# Neural-network predictions (not calculations)

ML-r²SCAN with HSE06's shift run on amorphous Sb55Zr26In11Nb8 oxide (remark: a learned potential made the glass; this method failed a lab check) finished: predicted Eg (Tauc) = 3.64 eV
ML-r²SCAN with HSE06's shift run on non-crystalline Zr0.65Nb0.22Hf0.13O2.11 (remark: a learned potential made the glass; this method failed a lab check) finished: predicted Eg (Tauc) = 4.44 eV
ML-r²SCAN with HSE06's shift run on amorphous Si86Zr14 oxynitride with 50% N (remark: a learned potential made the glass; this method failed a lab check) finished: predicted Eg (Tauc) = 3.80 eV
ML-r²SCAN with HSE06's shift run on non-crystalline Zr0.54Te0.46O2 (remark: a learned potential made the glass; this method failed a lab check) finished: predicted Eg (Tauc) = 3.92 eV
ML-r²SCAN with HSE06's shift run on non-crystalline Ge0.05Sb0.15Te0.74S0.06 (remark: a learned potential made the glass; this method failed a lab check) finished: predicted Eg (Tauc) = 0.54 eV
ML-r²SCAN with HSE06's shift run on non-crystalline Ge0.27Si0.26As0.29Se0.18 (remark: a learned potential made the glass; this method failed a lab check) finished: predicted Eg (Tauc) = 0.90 eV
ML-r²SCAN with HSE06's shift run on non-crystalline Ge0.12Sb0.23Se0.65 (remark: a learned potential made the glass; this method failed a lab check) finished: predicted Eg (Tauc) = 1.59 eV
ML-r²SCAN with HSE06's shift run on amorphous Ge22Sb16Se46Te16 (remark: a learned potential made the glass; this method failed a lab check) finished: predicted Eg (Tauc) = 1.15 eV
ML-r²SCAN with HSE06's shift run on non-crystalline Hf0.82Zr0.13Al0.05O1.98 (remark: a learned potential made the glass; this method failed a lab check) finished: predicted Eg (Tauc) = 5.38 eV
ML-r²SCAN with HSE06's shift run on amorphous Hf77Al23 oxynitride with 62% N (remark: a learned potential made the glass; this method failed a lab check) finished: predicted Eg (Tauc) = 3.19 eV
ML-r²SCAN with HSE06's shift run on non-crystalline Hf0.34La0.26Al0.26Si0.14O1.74 (remark: a learned potential made the glass; this method failed a lab check) finished: predicted Eg (Tauc) = 5.87 eV
ML-r²SCAN with HSE06's shift run on non-crystalline Ta0.48Hf0.31La0.21O2.135 (remark: a learned potential made the glass; this method failed a lab check) finished: predicted Eg (Tauc) = 4.94 eV
ML-r²SCAN with HSE06's shift run on non-crystalline As0.44Sb0.12Te0.44 (remark: a learned potential made the glass; this method failed a lab check) finished: predicted Eg (Tauc) = 0.64 eV
ML-r²SCAN with HSE06's shift run on non-crystalline Ge0.18As0.4Se0.42 (remark: a learned potential made the glass; this method failed a lab check) finished: predicted Eg (Tauc) = 1.27 eV
ML-r²SCAN with HSE06's shift run on non-crystalline Na0.33Ti0.31Si0.29Ta0.07O1.54 (remark: a learned potential made the glass; this method failed a lab check) finished: predicted Eg (Tauc) = 4.49 eV
ML-r²SCAN with HSE06's shift run on amorphous Y42Sr33La25 oxide (remark: a learned potential made the glass; this method failed a lab check) finished: predicted Eg (Tauc) = 4.69 eV
ML-r²SCAN with HSE06's shift run on amorphous Ge27B27Pb24La22 oxide (remark: a learned potential made the glass; this method failed a lab check) finished: predicted Eg (Tauc) = 4.13 eV
ML-r²SCAN with HSE06's shift run on non-crystalline Al0.41Si0.38Ba0.21O1.585 (remark: a learned potential made the glass; this method failed a lab check) finished: predicted Eg (Tauc) = 6.17 eV
ML-r²SCAN with HSE06's shift run on non-crystalline Si0.22Sb0.58Te0.17Se0.03 (remark: a learned potential made the glass; this method failed a lab check) finished: predicted Eg (Tauc) = 0.31 eV
ML-r²SCAN with HSE06's shift run on amorphous Al44Ta29La27 oxide (remark: a learned potential made the glass; this method failed a lab check) finished: predicted Eg (Tauc) = 5.20 eV
ML-r²SCAN with HSE06's shift run on non-crystalline La0.47B0.28P0.25O1.75 (remark: a learned potential made the glass; this method failed a lab check) finished: predicted Eg (Tauc) = 6.37 eV
ML-r²SCAN with HSE06's shift run on non-crystalline La0.72Ti0.28O1.64 (remark: a learned potential made the glass; this method failed a lab check) finished: predicted Eg (Tauc) = 4.69 eV
ML-r²SCAN with HSE06's shift run on non-crystalline titanium oxynitride (N/(N+O) = 0.06) (remark: a learned potential made the glass; this method failed a lab check) finished: predicted Eg (Tauc) = 3.67 eV
ML-r²SCAN with HSE06's shift run on non-crystalline hafnium niobium oxynitride (Nb/(Hf+Nb) = 0.12, N/(N+O) = 0.29) (remark: a learned potential made the glass; this method failed a lab check) finished: predicted Eg (Tauc) = 3.35 eV